A fitted model's guesses for materials that may not exist (not calculations)

ML-r2SCAN gives Zr2GeC (space group R-3m) an electrical resistivity times electron MFP of 14.3 ×10⁻¹⁶ Ω m².